Machine-learning estimates, not calculations

Crystal & Theory & Work of separation W$_{sep}$ [J/m2] \\
\hline
VRh$_{3}$(100) [Pm-3m]/Pt$_{2}$Si(112) [I4/mmm] interface & estimated r2SCAN+rVV10 & 4.27 \\